| Formula | Theory | Remark | Work of separation W_sep [J m-2] |
|---|---|---|---|
| delafossite-type PtCoO2(01−12)–Ba(110) interface | ML-r2SCAN+rVV10 | this method failed a lab check | 2.6 |
| pseudobrookite-type Ta3N5(011)–TiN(001) interface | ML-r2SCAN+rVV10 | this method failed a lab check | 1.3 |
| C(0001) (graphite type)–Al(001) interface | ML-r2SCAN+rVV10 | this method failed a lab check | 0.3 |
| CrB-type NbB(111)–Sr(001) interface | ML-r2SCAN+rVV10 | this method failed a lab check | 1.7 |
| rock salt-type CaO(001)–Sr(001) interface | ML-r2SCAN+rVV10 | this method failed a lab check | 0.4 |
| aluminium diboride-type MgB2(10−11)–Fe(110) interface | ML-r2SCAN+rVV10 | this method failed a lab check | 3.5 |
| spinel-type ZnAl2O4(001)–Au(001) interface | ML-r2SCAN+rVV10 | this method failed a lab check | 0.8 |
| AgMg(110) on N-ended TaN(10−12) (tungsten carbide structure) | ML-r2SCAN+rVV10 | this method failed a lab check | 1.7 |